{"formula": "Sn₄Ca₂Rb", "sg": "Immm", "case": "(001) slab", "xc": "ML-DFT (r2SCAN)", "E_vac − EF [eV]": 1.97}
{"formula": "Sc", "sg": "P6/mmm", "case": "dilute Cu solute", "xc": "ML-DFT (r2SCAN)", "solution energy referenced to the solute's elemental chemical potential [eV]": 0.14}
{"formula": "SnPtZr", "sg": "P6₃mc", "case": "(10-10) slab", "xc": "ML-DFT (r2SCAN)", "E_vac − EF [eV]": 4.20}
{"formula": "Fm-3m NbC(100) on Pc Ag2ZnSiO4(010)", "xc": "ML-r²SCAN+rVV10 with HSE06 band edges", "remark": "this method failed a lab check", "electron Schottky barrier [eV]": 0.22}
{"formula": "W", "sg": "Im-3m", "case": "dilute Al solute", "xc": "ML-DFT (r2SCAN)", "solution energy referenced to the solute's elemental chemical potential [eV]": 0.02}
{"formula": "Os₈ThSc₃", "sg": "P3m1", "xc": "ML-DFT (r2SCAN)", "predicted energy band gap [eV]": 0.00}
{"formula": "Ir₈In₃Mn₆Mg₃", "sg": "Cmc2₁", "case": "(110) slab", "xc": "ML-DFT (r2SCAN)", "E_vac − EF [eV]": 4.10}
{"formula": "cubic Th(111)/SiC(110) [F-43m] junction, fit 3", "xc": "ML-r²SCAN+rVV10", "remark": "this method failed a lab check", "work of separation W_sep [J m-2]": 3.49}
{"formula": "SrTiO3/CaHfO3 on SrTiO3(001)", "xc": "an ML model of a dielectric-dependent hybrid+SOC", "remark": "this method failed a lab check", "ΔEc (CaHfO₃ relative to SrTiO₃) [eV]": 2.65}
{"formula": "Ga₄Nb₂TaDy₂", "sg": "Cm", "case": "neutral V_Ta, Ta-rich", "xc": "ML-DFT (r2SCAN)", "energy of formation [eV]": 2.44}
{"formula": "crystalline Os3Pd on amorphous ZrO2 with 4.5 O/nm² between them", "xc": "ML-DFT (r2SCAN)", "remark": "a learned potential made the glass", "unrelaxed W_sep [J m-2]": 1.94}
{"formula": "Sc₂Si₂O₇", "sg": "Fd-3m", "case": "Rhᵢ", "xc": "an ML model of the study of a defect (r²SCAN, against HSE06's band edges)", "remark": "further charges may be stable", "defect formation enthalpy at mid-gap EF under the growth conditions most favourable to the defect [eV]": 7.26}